A fitted model's guesses for possibly hypothetical materials (not simulated directly).

Calculations on LuNbO3 in P1 with ML-DFT (r2SCAN) yield a width of the largest phonon bandgap of 16 1/cm. Calculations on Ba2CaAs2 in Cmc21 with ML-r2SCAN+rVV10 and r2SCAN yield a largest ωLO among the polar modes of 244 1/cm. Calculations on ScOsC2 in Pbam with ML-DFT (r2SCAN) yield an unsigned degree of spin polarisation at EF of 1.3 %. With ML-DFT (r2SCAN), we obtain for Li2NbO3 in C2/m a Poisson's coefficient ν of 0.249. With ML-DFT (r2SCAN), we obtain for SrOsAgSb2 in Pmm2 an imaginary part of the dielectric constant due to interband transitions at 3 eV of 9.7. Calculations on Ca3AuIn3 in C2/m with ML-DFT (r2SCAN) yield an optical absorption per unit volume of a small spherical particle in water between 400 and 700 nm of 26.2 μm²/μm³. Calculations on YPt2Sb2 in I4/mmm with ML-DFT (r2SCAN) yield an imaginary part of the dielectric constant due to interband transitions at 0.75 eV of 37.1. Calculations on Sc11Nb3O24 in P1 with ML-DFT (r2SCAN) yield a r²SCAN bandgap excluding SOC of 3.64 eV.